Compound & Method & Remark & Electron barrier height [eV] \\
\hline
ZrNCl monolayer/Ir (111) interface & ML-r²SCAN+rVV10 with HSE06 band edges & this method failed a lab check & 0.5 \\
MoSe$_{2}$ monolayer/Mg (0001) interface & ML-r²SCAN+rVV10 with HSE06 band edges & this method failed a lab check & 0.5 \\
phosphorene monolayer/Td-WTe$_{2}$ interface & ML-r²SCAN+rVV10 with HSE06 band edges & this method failed a lab check & 0.9 \\
h-BN monolayer/NiTe$_{2}$ interface & ML-r²SCAN+rVV10 with HSE06 band edges & this method failed a lab check & 3.4 \\